Machine-learning estimates, not calculations

crystal, method, remark, result
Fm-3m LaSb(100) on P63/mmc Os(0001), ML-predicted r2SCAN+rVV10, -, work of separation per unit area 2.6 J/m²
CaHI (001) (P4/nmm) covered by BaSnO3 (110) (Pm-3m), ML-predicted r2SCAN+rVV10, -, work of separation per unit area 0.3 J/m²
NbRu (111) (P4/mmm) covered by Ga (001) (Cmce), ML-predicted r2SCAN+rVV10, -, work of separation per unit area 3.9 J/m²
Ge2Sb2Te5 (0001) (P-3m1) covered by Nb4AlC3 (0001) (P63/mmc), ML-predicted r2SCAN+rVV10, this method failed a lab check: work of separation, work of separation per unit area 2.4 J/m²
CdTe (100) (F-43m) covered by BaCl2 (100) (Pnma), ML-predicted r2SCAN+rVV10, -, work of separation per unit area 0.4 J/m²
Rb2CaH4 (001) (I4/mmm) covered by RuSb2 (110) (Pnnm), ML-predicted r2SCAN+rVV10, -, work of separation per unit area 0.5 J/m²
Ta (100) (Im-3m) covered by YMg (111) (Pm-3m), ML-predicted r2SCAN+rVV10, -, work of separation per unit area 2.6 J/m²
Re (0001) (P63/mmc) covered by TiRe (110) (Pm-3m), ML-predicted r2SCAN+rVV10, -, work of separation per unit area 5.9 J/m²
Hf (10-11) (P63/mmc) covered by Re (10-10) (P63/mmc), ML-predicted r2SCAN+rVV10, -, work of separation per unit area 5.1 J/m²
Sr (001) on La-terminated La2SiO5 (010), ML-predicted r2SCAN+rVV10, this method failed a lab check: a work of adhesion's change between two substrates, interface separation energy 0.7 J/m²
Ta (100) (Im-3m) covered by TiB (101) (Pnma), ML-predicted r2SCAN+rVV10, -, work of separation per unit area 4.8 J/m²
P63/mmc AuSn(0001) on R-3m YOF(0001), ML-predicted r2SCAN+rVV10, this method failed a lab check: work of separation, work of separation per unit area 0 J/m²
Pm-3m VRh3(110) on Fm-3m MgO(100), ML-predicted r2SCAN+rVV10, this method failed a lab check: work of separation, work of separation per unit area 1.2 J/m²
AlP (110) (F-43m) covered by Ti8Se3 (001) (C2/m), ML-predicted r2SCAN+rVV10, this method failed a lab check: work of separation, work of separation per unit area 2 J/m²
BaZrO3 (110) (Pm-3m) covered by NiMnSb (110) (F-43m), ML-predicted r2SCAN+rVV10, this method failed a lab check: work of separation, work of separation per unit area 1.9 J/m²
ZrO2 (001) (P42/nmc) covered by CsPbF3 (100) (Pm-3m), ML-predicted r2SCAN+rVV10, -, work of separation per unit area 0.7 J/m²
Pm-3m AuZn(100) on R-3m Bi4Se3(0001), ML-predicted r2SCAN+rVV10, -, work of separation per unit area 0.9 J/m²
In (110) (I4/mmm) covered by NbN (10-12) (P-6m2), ML-predicted r2SCAN+rVV10, -, work of separation per unit area 2.7 J/m²
ZrTe3 (001) (P21/m) covered by PtIn2 (111) (Fm-3m), ML-predicted r2SCAN+rVV10, -, work of separation per unit area 0.8 J/m²
K2O (110) (Fm-3m) covered by HfRu (110) (Pm-3m), ML-predicted r2SCAN+rVV10, this method failed a lab check: work of separation, work of separation per unit area 2 J/m²
Rb2PtC2 (10-10) (P-3m1) covered by Ni3C (11-23) (R-3c), ML-predicted r2SCAN+rVV10, this method failed a lab check: work of separation, work of separation per unit area 0.7 J/m²
Pm-3m KZnF3(110) on I-42d CdSnP2(100), ML-predicted r2SCAN+rVV10, -, work of separation per unit area 0.6 J/m²
BN (0001) (P63/mmc) covered by NbIr (100) (P4/mmm), ML-predicted r2SCAN+rVV10, this method failed a lab check: work of separation, work of separation per unit area 0.9 J/m²
Mg4Ta2O9 (0001) (P-3c1) covered by NiCl2 (0001) (R-3m), ML-predicted r2SCAN+rVV10, -, work of separation per unit area 0.4 J/m²
V3S (110) (I-42m) covered by Ni3C (10-14) (R-3c), ML-predicted r2SCAN+rVV10, -, work of separation per unit area 3.8 J/m²
Cu3Au (111) on CeO2 (111), ML-predicted r2SCAN+rVV10, this method failed a lab check: a work of adhesion's change between two substrates, interface separation energy 1.1 J/m²
La2O2S (0001) (P-3m1) covered by Ba3Nb2O8 (0001) (R-3m), ML-predicted r2SCAN+rVV10, -, work of separation per unit area 0.6 J/m²
BaMg2As2 (10-11) (P-3m1) covered by HfSiS (001) (P4/nmm), ML-predicted r2SCAN+rVV10, this method failed a lab check: work of separation, work of separation per unit area 0.5 J/m²
Fm-3m Ba2MgWO6(110) on Pnma LaGaO3(001), ML-predicted r2SCAN+rVV10, -, work of separation per unit area 1.1 J/m²
FeP2 (101) (Pnnm) covered by NaLuS2 (10-14) (R-3m), ML-predicted r2SCAN+rVV10, -, work of separation per unit area 0.9 J/m²
HfO2 (001) (Pbca) covered by NbB (010) (Cmcm), ML-predicted r2SCAN+rVV10, this method failed a lab check: work of separation, work of separation per unit area 2.5 J/m²
TiAl3 (101) (I4/mmm) covered by Sc5Ge3 (10-10) (P63/mcm), ML-predicted r2SCAN+rVV10, -, work of separation per unit area 2.7 J/m²